Estimates for ideal, clean interfaces

{"formula": "Hf(0001) in contact with CaCO3(10−14)", "xc": "estimated r2SCAN+rVV10", "remark": "this method failed a lab check: a work of adhesion's change between two substrates", "work of separation [J/m²]": 1.03}
{"formula": "MgPdF6(01-12)/MgTiO3(01-12) interface", "xc": "estimated r2SCAN+rVV10", "work of separation [J/m²]": 0.91}
{"formula": "Sr(001) on O-ended PdCoO2(0001) (delafossite structure)", "xc": "estimated r2SCAN+rVV10", "remark": "this method has passed no lab check, and failed one on pairs that react", "work of separation [J/m²]": 4.45}
{"formula": "Pm-3m ScPd3(100) on P6/mmm MgB2(10-11)", "xc": "estimated r2SCAN+rVV10", "work of separation [J/m²]": 3.25}
{"formula": "Bi(0001)/Cu2S(100) interface", "xc": "estimated r2SCAN+rVV10", "remark": "this method failed a lab check: work of separation", "work of separation [J/m²]": 0.44}
{"formula": "AlB2-type YSi2(10-10)/AlInP2(100) [zincblende (110)] interface", "xc": "estimated r2SCAN+rVV10", "remark": "this method failed a lab check: work of separation", "work of separation [J/m²]": 0.95}
{"formula": "Al(111)/tetragonal HfO2(001) interface", "xc": "estimated r2SCAN+rVV10", "remark": "this method failed a lab check: work of separation", "work of separation [J/m²]": 1.22}
{"formula": "Ni3Ge(100)/Mo2C(101) interface", "xc": "estimated r2SCAN+rVV10", "work of separation [J/m²]": 4.76}